Calculated results with some random noise added

With approximate HSE06 hybrid DFT, we obtain for the Hf-Ge pair (HfGa–GeGa) in beta-Ga₂O₃ (#12) (remark: at or just beyond a band edge in HSE06) a transition level above valence band (+2/0) of 3.93 eV.